Approximate values from a learned model for known or invented materials

Te2SO7 (010) on SrZnO2 (101); ML-r2SCAN+rVV10 with HSE06 band edges; VBM of Te2SO7 relative to SrZnO2: -3.5 eV